Estimated by a model fitted to DFT

P42/mnm RuO2(101)/P63/mmc Ta2AlC(0001) was studied in ML-r2SCAN+rVV10, where its work of interfacial separation equals 5.3 J/m².
P4/mmm SrNb4O6(001)/I4/mmm Ba2PbO4(001) was studied in ML-r2SCAN+rVV10 (remark: this method failed a lab check: work of separation), where its work of interfacial separation equals 2.7 J/m².
Cmcm TiSi2(010)/Pa-3 PtP2(100) was studied in ML-r2SCAN+rVV10 (remark: this method failed a lab check: work of separation), where its work of interfacial separation equals 2.9 J/m².
Pnma NiSi(001)/Im-3m Ta(110) was studied in ML-r2SCAN+rVV10, where its work of interfacial separation equals 4.3 J/m².
Cmce P(010)/Fm-3m CeO2(111) was studied in ML-r2SCAN+rVV10, where its work of interfacial separation equals 0.6 J/m².
Within ML-r2SCAN+rVV10, Fddd TiGe2(010)/P63/mmc Hf(0001) is found to have a work of interfacial separation of 3.5 J/m².
Within ML-r2SCAN+rVV10, Pnma NiSi(001)/Ia-3 Sc2O3(110) (remark: this method failed a lab check: work of separation) is found to have a work of interfacial separation of 2.1 J/m².
Within ML-r2SCAN+rVV10, P4/mmm TaRu(101)/P-3m1 PtS2(0001) (remark: this method failed a lab check: work of separation) is found to have a work of interfacial separation of 2.2 J/m².
Within ML-r2SCAN+rVV10, Cmcm ScGe2(001)/Fd-3m Si(100) (remark: this method failed a lab check: work of separation) is found to have a work of interfacial separation of 1.9 J/m².
Pm-3m LaSn3(111)/Fd-3m C(111) was studied in ML-r2SCAN+rVV10 (remark: this method failed a lab check: work of separation), where its work of interfacial separation equals 3.7 J/m².
Pm-3m YPd3(100)/Fm-3m YSb(100) was studied in ML-r2SCAN+rVV10, where its work of interfacial separation equals 2.4 J/m².
P-31m Ta2N(0001)/Fd-3m Si(100) was studied in ML-r2SCAN+rVV10 (remark: this method failed a lab check: work of separation), where its work of interfacial separation equals 4.1 J/m².
Within ML-r2SCAN+rVV10, P-6m2 TaN(10-10)/I41/a BaMoO4(001) (remark: this method failed a lab check: work of separation) is found to have a work of interfacial separation of 1 J/m².
P-6m2 TaN(11-20)/Fm-3m PtSn2(110) was studied in ML-r2SCAN+rVV10, where its work of interfacial separation equals 2.2 J/m².
Cmcm LaRh(010)/Fm-3m Ni(100) was studied in ML-r2SCAN+rVV10, where its work of interfacial separation equals 2.8 J/m².
the orthorhombic perovskite-structured LaInO3(010)/Cu3Au(111) interface was studied in ML-r2SCAN+rVV10 (remark: this method failed a lab check: a work of adhesion's change between two substrates), where its work of separation (WoS) equals 1.9 J/m².